Predictions of a model fitted to DFT for possibly hypothetical materials (not simulated directly)

[ML-r2SCAN] Gd7ScO12 (R-3), (0001) surface: ionization energy = 4.53 eV
[ML-r2SCAN+rVV10] InKSb4Se7S(0001) slab (P-31m): surface energy = 0.26 J/m2
[ML-HSE06] BP (P63mc), O incorporated on the P sublattice (remark: further charges may be stable): transition level above valence band (0/-1) = 1.59 eV
[ML-HSE06] AlMn2O(NiO4)2 (Pnma): predicted band gap = 1.17 eV
[ML-r2SCAN+rVV10] cubic ScPtSb(110)/tetragonal SnO2(100) stack (remark: this method failed a lab check): work of separation = 1.93 J/m²
[ML-r2SCAN+rVV10] monolayer MoTe2 on Pt(100): unrelaxed work of separation = 1.73 J/m²
[ML-r2SCAN] Re5As4 (Cmce), (100) surface: surface energy = 0.91 J/m2
[ML-r2SCAN+rVV10] glassy La-Nb-Zr-Ti-O (cation ratio La:Nb:Zr:Ti = 51:26:15:8) (remark: a learned potential made the glass): formation energy = -3.52 eV/atom
[ML-r2SCAN] intermetallic BaAgZnSn2(1 0 0) slab (I-4m2): work function = 3.71 eV
[ML-HSE06] orthorhombic antiperovskite Ba3GeO, Sb incorporated on the Ge sublattice (remark: further charges may be stable): transition level above valence band (+1/0) = 0.56 eV
[ML-HSE06] Al3Zr2Sr2BO12 (P21): predicted band gap = 6.12 eV
[ML-HSE06] BaMgSn3O8 (R-3m): predicted band gap = 4.23 eV
[ML-RPBE] PdCuSn4 (I4/mcm), (332) surface: adsorption energy of OH by RPBE = 0.24 eV
[ML-r2SCAN+rVV10] glassy Mg-La-Al-Zr-O (cation ratio Mg:La:Al:Zr = 63:18:13:6) (remark: a learned potential made the glass): formation energy = -3.15 eV/atom
[ML-r2SCAN+rVV10] C19H15N3O (P-1): energy of formation = -0.01 eV/atom
[ML-r2SCAN+rVV10] glassy (Sc0.7In0.3)2O3 (remark: a learned potential made the glass): density = 4.82 g/cm³
[ML-r2SCAN] Cr2Nb4ZrY2Si4Ge2 (P4mm): shear modulus = 78 GPa
[ML-r2SCAN] magnesium mercury sulfide Mg2HgS3 (Cmc21): electronic permittivity by r2SCAN = 4.75
[ML-r2SCAN] TmPS (Pnma), (102) surface: surface energy = 0.78 J/m2
[ML-HSE06] Cr2AuHS4 (P-6m2): predicted band gap = 2.26 eV
[ML-HSE06, on the structure from r2SCAN+rVV10] Sn3Zn2Hf3Te9S2 (P21/c): electronic permittivity in HSE06 = 12.4
[ML-r2SCAN+rVV10] Bi (R-3m), isolated Mn solute atom: heat of solution from its element = 1.04 eV
[ML-r2SCAN] sodium nickel silver fluoride Na5Ni3Ag2F13 (C2/m): mean electron mass = 0.64 m_e
[ML-r2SCAN] sodium mercury tin selenide Na2HgSnSe4 (I-4) (remark: without LO-TO splitting): top optical phonon = 243 cm-1